Surrogate-model predictions

With surrogate DFT-r2SCAN, we obtain for He interstitial migration in β-gallium oxide [C2/m] (doubly positive) a migration barrier of 0.91 eV.
Calculations on the F-N pair (F_i–N_i) in wurtzite gallium nitride [P63mc] with estimated DFT-HSE06 yield a binding energy (positive if they attract) (F_i(0) + N_i(+1) → F_i–N_i(+1)) of 1.53 eV.